Estimates, from a fitted model

For each compound: ML-estimated bulk modulus [GPa]; ML-estimated linear thermal expansion coefficient [10⁻⁶/K]; ML-estimated formation enthalpy [eV/atom]; ML-estimated modulus of elasticity [gigapascals]
Cu23Sn6: 118, 18.4, -0.04, 124
EuFePO: 83, 14.3, -1.9, 130
Ba0.8Sr0.2O: 78, 15.9, -2.9, 100
MnIrSe3 (R-3): 82, 10.5, -0.54, 96
SrBaGe: 28.7, 17.2, -0.59, 37.8
CdCuS2: 69, 7.8, -0.48, 54
CsP5: 11.4, 25.2, -0.31, 19.6
GaCo3 (Fm-3m): 174, 12.7, -0.16, 161